These calculated values have been blurred a little, so none is exact.

Approximate r2SCAN puts the 3D migration barrier for Snᵢ migration in zinc blende AlAs (charge state 0) at 0.5 eV.
The approximate r2SCAN number for the 3D migration barrier of Znᵢ migration in bixbyite In₂O₃ (charge state +2) is 0.30 eV.
The approximate r2SCAN migration energy in the (0 0 1) plane for diffusion of the Ca_La-v_La complex in hexagonal La₂O₃ (charge state -4) (remark: The guest and the vacancy have formal charges of one sign, so they may repel, and be kept together only by the definition) is about 1.5 eV.
The migration barrier along [0 1 0] for Kᵢ migration in orthorhombic YF₃ (charge state +1), according to approximate HSE06, is 0.69 eV.
In approximate r2SCAN, the migration energy in the (0 0 1) plane associated with Ag migration by the interstitial mechanism in ZnO (P63mc, wurtzite, charge +1) is 0.55 eV.
The approximate r2SCAN functional places the 3D migration barrier for diffusion of the Sc_In-v_In complex in bixbyite In₂O₃ (charge state -3) at 2.45 eV.
For Wᵢ migration in diamond-cubic Si (charge state +1, unpaired electrons: 1) (remark: If the spin changes on the way, to 3 unpaired electrons, the barrier in r2SCAN could be as low as 2.05 eV; If the spin changes on the way, to 3 unpaired electrons, the barrier in HSE06 could be as low as 1.92 eV), we find the approximate r2SCAN 3D migration barrier to be 1.89 eV.
The entry for Cl migration by the vacancy mechanism in Y2O3 (Ia-3, bixbyite, on O's site, paired with a vacancy of O, charge +3) records the approximate r2SCAN 3D migration barrier as about 1.79 eV.
For reference, the approximate r2SCAN 3D migration barrier for Gaᵢ migration in bixbyite In₂O₃ (charge state +3) is about 1.18 eV.
The entry for Cu migration by the interstitial mechanism in La2O3 (P-3m1, hexagonal, charge +1) records the approximate r2SCAN migration energy in the (0 0 1) plane as 0.4 eV.
For Pᵢ migration in ordered ferroelectric Hf₀.₅Zr₀.₅O₂ (charge state +5) (remark: r2SCAN's barrier changed by -0.33 eV from the smaller supercell to the larger, so it may not be converged in the cell's size), approximate r2SCAN gives the migration barrier along [1 0 0] as about 1.48 eV.
Result for Arᵢ migration in anatase TiO₂ (charge state 0), approximate HSE06 level, 3D migration barrier: about 0.9 eV.
Going by approximate r2SCAN, the 3D migration barrier for Feᵢ migration in diamond-cubic C (charge state 0, unpaired electrons: 2) should be about 0.9 eV.
Using approximate r2SCAN, we find that the migration barrier along [0 0 1] for diffusion of the Ta_Zr-v_Zr complex in monoclinic ZrO₂ (charge state -3) is 3.32 eV.
Based on approximate r2SCAN, the 3D migration barrier for O migration by the interstitial mechanism in CoSi2 (Fm-3m, fluorite-type) is estimated at 1.1 eV.
